Estimates from a network trained on simulations (not calculations):

Calculations on Ru4HfSc (F-43m) with ML-DFT (r2SCAN) yield a R at λ = 450 nm of 66.6 %.
With ML-DFT (r2SCAN), we obtain for As6Ni2Ga (C2/m) a R at λ = 450 nm of 55.9 %.
With ML-DFT (r2SCAN), we obtain for Zr2TaBa3Te9 (P-3m1) a R at λ = 450 nm of 33.2 %.
With ML-DFT (r2SCAN), we obtain for Sn3Sc2Hf (Immm) a R at λ = 450 nm of 47.3 %.